Estimates, from a fitted model

Columns: ML-estimated total thermal conductivity [W/(m K)]; ML-estimated linear thermal expansion coefficient [10⁻⁶/K]; ML-estimated incompressibility [GPa]; ML-estimated Debye temperature [K]; ML-estimated formation enthalpy [eV/atom]
N4H9Br2Si = 1.67, 28.7, 16, 274, -0.56
Zn0.95Pb0.05I2 = 1.07, 23.0, 15, 127, -0.72
RbAg5Te3 = 0.193, 27.6, 35, 136, -0.34
Mg5Be4As6 = 5.5, 13.6, 61, 393, -0.54
Ti5Si2.66Al0.34 = 9.8, 10.4, 140, 565, -0.74
Li2YNdF8 = 3.60, 13.4, 80, 395, -4.0
Tb2Pb2O7 = 1.64, 9.6, 160, 373, -2.3
Sc6CoGe2 = 2.77, 12.1, 80, 384, -0.70
Ba0.7Sr0.3F2 = 3.11, 20.6, 59, 301, -4.2
Ge3Sb4 = 7.0, 11.6, 42, 218, 0.03
As0.92SO0.08 = 1.28, 29.4, 12, 178, -0.23
BiKTe = 4.93, 27.0, 22, 139, -0.63
Na4CdSb2 = 1.35, 26.5, 20, 191, -0.43
Cd3Cr2LaP7 = 2.00, 10.7, 78, 301, -0.48
Cu0.55Ag0.4InTe1.98Hg0.02 = 1.56, 8.1, 39, 176, -0.30
Ni0.96Ca0.04O = 17.2, 11.3, 190, 599, -1.3
Ca0.7Mg0.3CO3 = 2.96, 14.8, 90, 524, -2.4
Pm-3m RbSrF3 = 2.33, 21.5, 43, 296, -3.7
LiY0.7Lu0.3F4 = 4.32, 12.9, 80, 401, -4.1
Tm8Fe2Ge6O27 = 3.12, 5.5, 160, 435, -2.9
Rb2NiTe2 = 0.93, 30.6, 19, 136, -0.77
In5NiSb3 = 19.6, 16.3, 59, 198, -0.20
Hf3Ni3S4 = 7.8, 10.4, 130, 333, -1.2
Te3BO5 = 2.51, 15.3, 37, 261, -1.3
Mg6AlAgGe3S14 = 1.29, 9.3, 53, 337, -1.1
copper stannate = 7.2, 8.3, 90, 393, -1.4
KCdP = 3.48, 22.6, 35, 259, -0.48
CeTa2Zn2Sn2As3 = 4.63, 11.3, 100, 259, -0.56
YNiZn = 19.4, 14.8, 80, 287, -0.42
Ca2Zn3As2O2 = 2.37, 15.4, 74, 320, -1.5
Cd2Si0.91C0.09 = 3.21, 16.0, 66, 258, 0.08
AgGa(GeO3)2 = 2.96, 6.2, 120, 412, -1.7